Q: What does ML-HSE06 give for Sb on Te's site in Ca2SnTe4 in Pnma (remark: further charges may be stable)?
A: The transition level ε(0/-) measured from the VBM is 0.92 eV.

Task: estimate the ML-HSE06 result for N on O's site in Ba2PO3N in P-1 (remark: further charges may be stable).
Answer: transition level ε(0/-) measured from the VBM 1.36 eV

Q: What does ML-r²SCAN with HSE06 band edges give for vanadium substituting for zinc in zinc silicon diarsenide (ZnSiAs₂) in I4̄2d (remark: further charges may be stable)?
A: The transition level ε(0/-) measured from the VBM is 1.66 eV.

Q: What does ML-HSE06 give for P on S's site in WS2 in R3m (remark: further charges may be stable)?
A: The transition level ε(0/-) measured from the VBM is 0.05 eV.

Q: What does ML-r²SCAN with HSE06 band edges give for the Si_Te defect in Fr1 O6 Sb1 Te1 in Imma (remark: further charges may be stable)?
A: The transition level ε(0/-) measured from the VBM is 1.23 eV.

Task: estimate the ML-HSE06 result for a vanadium antisite on the niobium site in Nb1 O5 V1 in P2₁/c (remark: further charges may be stable).
Answer: transition level ε(0/-) measured from the VBM 2.33 eV

Task: estimate the ML-HSE06 result for N on Se's site in AgCdInSe3 in Cm (remark: further charges may be stable).
Answer: transition level ε(0/-) measured from the VBM 0.04 eV

Task: estimate the ML-r²SCAN with HSE06 band edges result for the Os_Li defect in H7 Li3 Os1 in Cm (remark: further charges may be stable).
Answer: transition level ε(0/-) measured from the VBM 3.16 eV

Task: estimate the ML-r²SCAN with HSE06 band edges result for Ce on Ba's site in BaSr3O4 in Cmmm (remark: further charges may be stable).
Answer: transition level ε(0/-) measured from the VBM 4.34 eV

Task: estimate the ML-r²SCAN with HSE06 band edges result for the N_O defect in dimagnesium diborate (Mg₂B₂O₅) in P1̄ (remark: further charges may be stable).
Answer: transition level ε(0/-) measured from the VBM 2.79 eV

Task: estimate the ML-DD-RSH-CAM result for the S_Mg defect in Be2 Mg1 S3 in Cc (remark: further charges may be stable).
Answer: transition level ε(0/-) measured from the VBM 2.78 eV

Task: estimate the ML-r²SCAN with HSE06 band edges result for Nb on F's site in Rb3NbF8 in P63mc (remark: further charges may be stable).
Answer: transition level ε(0/-) measured from the VBM 4.65 eV

Task: estimate the ML-HSE06 result for the Li_Ca defect in Ca1 Ge1 O5 Si1 in C2/c (remark: further charges may be stable).
Answer: transition level ε(0/-) measured from the VBM 0.91 eV

Q: What does ML-r²SCAN with HSE06 band edges give for the V_Zr defect in F2 O6 P2 Zr1 in P3̄m1 (remark: further charges may be stable)?
A: The transition level ε(0/-) measured from the VBM is 1.87 eV.

Task: estimate the ML-r²SCAN+rVV10 with HSE06 band edges result for the P_Se defect in ordered GeTe₀.₅Se₀.₅ in Pm (remark: further charges may be stable).
Answer: transition level ε(0/-) measured from the VBM 0.00 eV

Q: What does ML-HSE06 give for the Sb_S defect in barium disulfide (BaS₂) in C2/c (remark: further charges may be stable)?
A: The transition level ε(0/-) measured from the VBM is 1.62 eV.

Q: What does ML-HSE06 give for O vacancy in C18H6F6N2O4 in P21/c (remark: further charges may be stable)?
A: The transition level ε(0/-) measured from the VBM is 2.78 eV.

Task: estimate the ML-r²SCAN with HSE06 band edges result for N on O's site in Ba4AgAuO6 in Cmcm (remark: further charges may be stable).
Answer: transition level ε(0/-) measured from the VBM 1.51 eV

Q: What does ML-HSE06 give for the F_O defect in N3 O9 Sc1 in Cc (remark: further charges may be stable)?
A: The transition level ε(0/-) measured from the VBM is 2.68 eV.

Q: What does ML-HSE06 give for the V_S defect in barium copper sulfide fluoride (BaCuSF) in P4/nmm (remark: further charges may be stable)?
A: The transition level ε(0/-) measured from the VBM is 2.54 eV.

Q: What does ML-HSE06 give for the Ge_As defect in As4 Li6 Se9 in P1 (remark: further charges may be stable)?
A: The transition level ε(0/-) measured from the VBM is 0.68 eV.

Task: estimate the ML-r²SCAN with HSE06 band edges result for Te on P's site in NaP in P212121 (remark: further charges may be stable).
Answer: transition level ε(0/-) measured from the VBM 1.12 eV

Task: estimate the ML-r²SCAN with HSE06 band edges result for interstitial H in K3VO3S in P21/m (remark: further charges may be stable).
Answer: transition level ε(0/-) measured from the VBM 3.64 eV

Task: estimate the ML-HSE06 result for the P_F defect in As1 Ba1 F1 Mg1 in P4/nmm (remark: further charges may be stable).
Answer: transition level ε(0/-) measured from the VBM 1.78 eV

Q: What does ML-r²SCAN with HSE06 band edges give for the Mg_Sr defect in O8 Rh1 Sr4 Ta1 in Cmmm (remark: further charges may be stable)?
A: The transition level ε(0/-) measured from the VBM is 3.17 eV.

Q: What does ML-r²SCAN with HSE06 band edges give for N on O's site in GdNbO4 in I-4 (remark: further charges may be stable)?
A: The transition level ε(0/-) measured from the VBM is 2.28 eV.

Q: What does ML-DD-RSH-CAM give for the Fe_Li defect in Li1 O2 Pr1 in P2₁/c (remark: further charges may be stable; 4f levels left out)?
A: The transition level ε(0/-) measured from the VBM is 5.72 eV.

Task: estimate the ML-HSE06 result for the C_Be defect in ordered BeSiAs₀.₅P₁.₅ in C2 (remark: further charges may be stable).
Answer: transition level ε(0/-) measured from the VBM 1.76 eV

Task: estimate the ML-HSE06 result for Mg on In's site in Ca3In2N4 in C2/c (remark: further charges may be stable).
Answer: transition level ε(0/-) measured from the VBM 0.18 eV

Q: What does ML-HSE06 give for the V_Ga defect in C3 Ga1 N5 in Pmmn (remark: further charges may be stable)?
A: The transition level ε(0/-) measured from the VBM is 1.16 eV.

Task: estimate the ML-HSE06 result for the N_Se defect in ordered ZnSe₀.₅Te₀.₅ in R3m (remark: further charges may be stable).
Answer: transition level ε(0/-) measured from the VBM 0.05 eV

Task: estimate the ML-HSE06 result for the Fe_Mg defect in As2 Mg1 Sr2 in Cmc2₁ (remark: further charges may be stable).
Answer: transition level ε(0/-) measured from the VBM 1.52 eV